Machine-learning estimates, not calculations

compound, functional, remark, ideal work of separation (W_sep) [J m-2]
tetragonal HfO2 (100) covered by CuAu3 (100), ML-estimated r2SCAN+rVV10, this method failed a lab check: work of separation, 1.11
R-3m KTbS2(10-14) on F-43m ZnTe(110), ML-estimated r2SCAN+rVV10, -, 0.38